| formula | space group | system | theory | remark | result |
|---|---|---|---|---|---|
| AgZnBSe3 | #82 | - | ML-r2SCAN+rVV10 | - | bulk modulus K 74 GPa |
| β-AlInxGa1−xO3 (x = 0.25)/β-Al1.25In0.5Ga0.25O3 heterostructure on β-Ga2O3(001) | - | - | an ML model of a dielectric-dependent hybrid + SOC | this method failed a lab check | CBO (β-Al1.25In0.5Ga0.25O3 relative to β-AlIn0.25Ga0.75O3) -0.1 eV |
| Zr | #194 | isolated Sr impurity | ML-r2SCAN | - | impurity solution energy relative to its pure element 1.9 eV |
| Ga(010)–LaInO3(100) interface | - | - | ML-r2SCAN+rVV10 with HSE06 band edges | - | n-type Schottky barrier height 1.1 eV |